Within ML-DFT (r2SCAN), Ti6IrN4 (Cmcm) is found to have an imaginary dielectric function ε2 (interband only) at 5 eV of 8.9. Within ML-DFT (r2SCAN), cubic CuNiScY (#216) is found to have an imaginary dielectric function ε2 (interband only) at 5 eV of 8.6. FeAg (I41/amd) was studied in ML-DFT (r2SCAN), where its imaginary dielectric function ε2 (interband only) at 5 eV equals 4.84. orthorhombic GaZnHf₂ (#38) was studied in ML-DFT (r2SCAN), where its imaginary dielectric function ε2 (interband only) at 5 eV equals 10.9.